Rough figures, taken from calculations and perturbed at random.

We report the approximate DFT-HSE06 pairing energy for Fermi energy at the valence band edge (isolated defects minus complex) for the P_{Ge}–Si_{Ge} center in diamond-cubic Ge as about 0.4 eV.
If approximate DFT-HSE06 is used for the F_{O}–Vac_{Sn} center in cassiterite (SnO₂) (remark: F_O–v_Sn(+2) can rearrange into a lower defect; the host may rearrange around F_O–v_Sn(+2); a lower state of F_O–v_Sn(+2) may be missing; the host may rearrange around F_O–v_Sn(+1); F_O–v_Sn can rearrange into a lower defect), the resulting charge-state transition level (2+/1+) referenced to the VBM is 1.3 eV.
For a (20-23) grain boundary in Ru with C in hole 3 and S for its roomy atom and its tight atom taken out, approximate r2SCAN (Ansatz, on a learned potential's structure, coarse mesh) gives the segregation energy normalised per defect as about -1.56 eV.
The table lists the approximate r2SCAN+rVV10 with HSE06 band edges valence band offset ΔE_v (positive if lower in ZrGeO₄) for the ScTaO₄(010)/ZrGeO₄(001) interface as about 0.15 eV.
Note that the approximate DFT-r2SCAN migration energy (E_m) for three-dimensional transport for potassium diffusing interstitially in ordered zinc-blende InGaAs₂ (P4̄m2, +1 charge state) is 0.8 eV.
Density functional theory with approximate DFT-HSE06 puts the metastable charge-state transition level (2-/3-) referenced to the VBM for the C_{O}–Mg_{Hf} center in orthorhombic HfO₂ (Pca2₁) (remark: C_O–Mg_Hf(-2) has rearranged away from the named sites; the host may rearrange around C_O–Mg_Hf(-2)) at about 4.1 eV.
Note on N on Si's site next to Zn on Si's site in diamond cubic Si (Fd-3m) (remark: at or just beyond a band edge in HSE06): charge-state transition level (1+/0) referenced to the VBM with approximate DFT-HSE06 is about 0.11 eV.
The approximate HSE06+SOC conduction band offset ΔE_c (positive if lower in InP) for the InP–InGaAs (18.75% In) heterointerface, strained to InP (001) is about -0.3 eV.
In approximate DFT-r2SCAN, the relative energy of the most stable configuration found at 3.85 Å separation (q = +1, closest pair set to zero) associated with the Al_{Si}–Se_{Si} center in diamond cubic Si is 0.94 eV.
For the GaSb–In₀.₁₈₇₅Al₀.₄₃₇₅Ga₀.₃₇₅Sb heterointerface, strained to GaSb (001), we find the approximate HSE06+SOC valence band offset ΔE_v (positive if lower in In₀.₁₈₇₅Al₀.₄₃₇₅Ga₀.₃₇₅Sb) to be 0.13 eV.
For the φ_Bn for MoNi₃/AlGaN₂(0001̄) (remark: this method failed its lab check), the approximate r2SCAN with HSE06 band edges value is 2.42 eV.
